Y2H4S (R-3m) by ML-r2SCAN+rVV10 -> hole mass (in the ab plane) 0.113 m_e
Cs3Rb(SeO3)2 (P-3m1) by ML-r²SCAN -> hole mass (in the ab plane) 9.7 m_e
TiMoF6 (R-3) by ML-r2SCAN+U -> hole mass (in the ab plane) 10.3 m_e
CsSb(PO4)2 (R-3) by ML-r²SCAN -> hole mass (in the ab plane) 5.7 m_e
Na2AgAuCl6 (I4/mmm) by ML-r2SCAN+rVV10 -> hole mass (in the ab plane) 0.57 m_e
Ga2PbCeO6 (R-3) by ML-r²SCAN -> hole mass (in the ab plane) 2.28 m_e
CsAgGe2Cl6 (R3) by ML-r2SCAN+rVV10 -> hole mass (in the ab plane) 0.88 m_e
Cs2(N3)I (P4/mbm) by ML-r2SCAN+rVV10 -> hole mass (in the ab plane) 2.37 m_e
La2WO5(O2) (P3) by ML-r²SCAN -> hole mass (in the ab plane) 7.4 m_e
Cs2GdLuSe4 (P-3m1) by ML-r2SCAN+rVV10 -> hole mass (in the ab plane) 0.65 m_e
Mg3Cu4Si4Se13 (I-42m) by ML-r²SCAN -> hole mass (in the ab plane) 1.60 m_e
Ca2Y3P3O14 (R-3m) by ML-r²SCAN -> hole mass (in the ab plane) 3.02 m_e
CaSrTi2O6 (P4/mmm) by ML-r²SCAN -> hole mass (in the ab plane) 1.89 m_e
KLiTcF6 (P-31c) by ML-r²SCAN -> hole mass (in the ab plane) 38 m_e
Cs2Ca(SeO4)2 (R-3m) by ML-r²SCAN -> hole mass (in the ab plane) 8.1 m_e
CsNaRuF6 (P312) by ML-r²SCAN -> hole mass (in the ab plane) 36 m_e
NaBiMnBr6 (P312) by ML-r2SCAN+rVV10 -> hole mass (in the ab plane) 3.8 m_e
KH3Cl4 (R-3c) by ML-r²SCAN -> hole mass (in the ab plane) 5.7 m_e
RaV2O6 (P-31m) by ML-r²SCAN -> hole mass (in the ab plane) 1.07 m_e
LiVO3 (P4/mbm) by ML-r²SCAN -> hole mass (in the ab plane) 3.6 m_e
ZnGa2GeN4 (I-42m) by ML-r²SCAN -> hole mass (in the ab plane) 0.94 m_e
FrCsNa4Ag6As4 (R-3m) by ML-r2SCAN+rVV10 -> hole mass (in the ab plane) 0.46 m_e
CsInSe2 (I4/mcm) by ML-r2SCAN+rVV10 -> hole mass (in the ab plane) 1.26 m_e
Ba3EuIrO6 (R-3c) by ML-r²SCAN -> hole mass (in the ab plane) 10.0 m_e